At the ML-r2SCAN with HSE06 band edges level, a Mn_B center in Sr₆CaZr(BO₃)₆ (space group R3̄, no. 148) (remark: further charges may be stable) shows a transition level above valence band (0/-1) of 3.34 eV.